| Compound | Theory | Remark | Result |
|---|---|---|---|
| non-crystalline aluminum lanthanum hafnium yttrium oxynitride (Al0.5La0.31Hf0.13Y0.06O0.782N0.522) | ML-r²SCAN+rVV10 | a learned potential made the glass | elastic modulus 116 GPa |
| amorphous Bi55Ni27Ta18 oxide | ML-r²SCAN with HSE06's shift | a learned potential made the glass; this method failed a lab check | estimated E_Tauc 3.48 eV |